Estimated by a model fitted to DFT

crystal, symmetry, system, functional, result
Al2O3, R-3c, "interstitial Cr atoms in the +1 charge state, corundum", ML-predicted r2SCAN, migration barrier 3.18 eV
YF3, Pnma, "S_F with a neighbouring V_F in the 0 charge state, orthorhombic", surrogate r2SCAN, activation energy for migration 1.16 eV
GeO2, P42/mnm, "B interstitial with charge +1, rutile", ML-predicted HSE06, migration barrier 1.32 eV
zinc-blende GaSb, -, "diffusing W interstitials, q = +1", ML-r2SCAN, migration energy 0.99 eV
ZrO2, P42/nmc, "interstitial Ti atoms, q = +4, tetragonal", surrogate HSE06, long-range migration barrier 2.59 eV
bixbyite In2O3, -, W(i) in the +1 charge state, surrogate r2SCAN, energy barrier for diffusion (excluding formation) 1.48 eV
ZnTe, F-43m, "Pt migration by the interstitial mechanism, zinc-blende, charge +1", surrogate r2SCAN, rate-limiting migration barrier 0.32 eV
YOF, R-3m, "Ta in interstitial configuration with charge +1, rhombohedral", estimated r2SCAN, migration barrier 1.58 eV
BeO, -, "+4 state of interstitially diffusing Ti, wurtzite", ML-HSE06, migration barrier 2.46 eV
ZrSiO4, I41/amd, "C_O–V_O pair in charge state -2, zircon-type", ML-r2SCAN, rate-limiting migration barrier 3.88 eV
LaAlO3, R-3c, "diffusing H interstitials, q = -1, rhombohedral", surrogate r2SCAN, rate-limiting migration barrier 0.92 eV
GaAs, F-43m, "interstitial Co diffusion, zinc-blende, charge +2", ML-predicted r2SCAN, diffusion barrier 0.5 eV
zinc-blende GaP, -, interstitial Au carrying total charge -1, ML-predicted r2SCAN, hopping barrier for long-range diffusion 0.68 eV
Sc2O3, Ia-3, "Ta(i) in the +2 charge state, bixbyite", ML-estimated r2SCAN, migration energy 2.31 eV
Cu2O, Pn-3m, "interstitially diffusing S in charge state -2, cuprite", estimated r2SCAN, hopping barrier for long-range diffusion 0.39 eV
rhombohedral LiTaO3, -, Ca in interstitial configuration with charge +2, estimated r2SCAN, rate-limiting migration barrier 2.21 eV